# A fitted model's guesses for possibly hypothetical materials (not first-principles results)

We ran ML-HSE06 on monoclinic Bi2NbRh2Ti in P2_1/c and found that its estimated direct gap Eg,dir with spin-orbit coupling included is 0.9 eV. We ran ML-HSE06 on monoclinic O4RhSb in P2_1/c and found that its estimated direct gap Eg,dir with spin-orbit coupling included is 2.2 eV.